Surrogate-model predictions

| crystal | theory | remark | work of separation [J/m²] |
|---|---|---|---|
| film of Zr3Al3C5(0001) on ZnSe(110) | estimated r²SCAN+rVV10 | this method failed a lab check: work of separation | 1.3 |
| film of ScPtSb(110) on GeS(001) | estimated r²SCAN+rVV10 | - | 0.9 |